Surrogate-model predictions

When Ga substituting for Sn with the Sr_Sn substitutional defect as its nearest neighbour in rutile SnO2 is calculated with estimated HSE06 (remark: shallow levels aren't counted), the E(+1/0) − E_VBM is 0.5 eV.